ML-r²SCAN predicts that trigonal Hg3P8 in P-3m1 has a mean lattice thermal conductivity with one isotope of each element at 300 K by the Boltzmann equation in r2SCAN of 1.22 W/(m K).
ML-r²SCAN predicts that Pd2Sc2O7 in Fd-3m (at 300 K) has an isotopically pure lattice thermal conductivity of 12.3 W/(m K).
ML-r²SCAN gives rhombohedral Al4GeP10 in R3m (at 300 K) an isotopically pure lattice thermal conductivity of 12.0 W/(m K).
ML-r²SCAN gives monoclinic Cd2SrMgS4 in Cc (at 300 K) an isotopically pure lattice thermal conductivity of 1.72 W/(m K).
ML-r²SCAN+rVV10 gives Ba8TlSn2P10 in P1 a mean lattice thermal conductivity with one isotope of each element at 300 K by the Boltzmann equation in r2SCAN of 1.02 W/(m K).
ML-r²SCAN predicts that NdCrOS2 in C2/m (at 300 K) has an isotopically pure lattice thermal conductivity of 9.0 W/(m K).
ML-r²SCAN gives triclinic Sn17ZnMg18Li2P36 in P-1 (at 300 K) an isotopically pure lattice thermal conductivity of 6.9 W/(m K).
ML-r²SCAN+rVV10 predicts that Na2Ta3CuSe6 in P63/mmc (temperature: 300) has a mean lattice thermal conductivity with one isotope of each element at 300 K by the Boltzmann equation in r2SCAN of 3.4 W/(m K).
ML-r²SCAN gives Be2CrSe2P in C2221 (temperature: 300) a mean lattice thermal conductivity with one isotope of each element at 300 K by the Boltzmann equation in r2SCAN of 31.1 W/(m K).
ML-r²SCAN+rVV10 gives hexagonal Bi2Mn2Ba2O in P63/mmc (at 300 K) an isotopically pure lattice thermal conductivity of 3.7 W/(m K).
ML-r²SCAN predicts that trigonal Pd2Ca2SeSO12 in P-31c (at 300 K) has an isotopically pure lattice thermal conductivity of 12.3 W/(m K).
ML-r²SCAN gives trigonal dimagnesium silicate in P-3m1 (at 300 K) an isotopically pure lattice thermal conductivity of 9.5 W/(m K).
ML-r²SCAN gives Cd3Te2S in P3m1 a mean lattice thermal conductivity with one isotope of each element at 300 K by the Boltzmann equation in r2SCAN of 3.6 W/(m K).
ML-r²SCAN+rVV10 predicts that orthorhombic BiSbTeS2 in Pnma (at 300 K) has an isotopically pure lattice thermal conductivity of 1.07 W/(m K).
ML-r²SCAN predicts that tetragonal copper aluminium ditelluride in I-42d has a mean lattice thermal conductivity with one isotope of each element at 300 K by the Boltzmann equation in r2SCAN of 10.9 W/(m K).
ML-r²SCAN predicts that rhombohedral BiGaN2O8 in R3c has a mean lattice thermal conductivity with one isotope of each element at 300 K by the Boltzmann equation in r2SCAN of 1.06 W/(m K).
ML-r²SCAN predicts that triclinic Sc2Ca7O10 in P1 (at 300 K) has an isotopically pure lattice thermal conductivity of 6.7 W/(m K).
ML-r²SCAN+U gives orthorhombic GeInCrO4 in Imma (at 300 K) an isotopically pure lattice thermal conductivity of 11.6 W/(m K).
ML-r²SCAN+U gives Hf3O3N2 in Cmcm (at 300 K) an isotopically pure lattice thermal conductivity of 15.8 W/(m K).
ML-r²SCAN gives tetragonal Mg4Na10O9 in P42/nmc (at 300 K) an isotopically pure lattice thermal conductivity of 3.3 W/(m K).
ML-r²SCAN predicts that monoclinic CeLaTl2S4 in P2/m (temperature: 300) has a mean lattice thermal conductivity with one isotope of each element at 300 K by the Boltzmann equation in r2SCAN of 1.19 W/(m K).
ML-r²SCAN gives Zn3Sb2 in I41/acd (temperature: 300) a mean lattice thermal conductivity with one isotope of each element at 300 K by the Boltzmann equation in r2SCAN of 0.89 W/(m K).
ML-r²SCAN+rVV10 gives Al2InSe4 in R-3 (at 300 K) an isotopically pure lattice thermal conductivity of 1.85 W/(m K).
ML-r²SCAN gives C22H14 in P21 (temperature: 300) a mean lattice thermal conductivity with one isotope of each element at 300 K by the Boltzmann equation in r2SCAN of 1.78 W/(m K).